1. AlRhF6 in P-31c, no. 163: ML-r2SCAN+U hole eff. mass 13 m0
2. BaTiGeO5 in C2/c, no. 15: ML-DFT (r2SCAN) hole eff. mass 2.9 m0